Ba7Li3Bi5I2Cl18 (space group Cc)
functional: ML-r²SCAN+rVV10
formation energy with spin-orbit coupling: -2.14 eV/atom

AlZn3 (space group C2/m)
functional: ML-r²SCAN
interband ε2 (1.5 eV): 28.3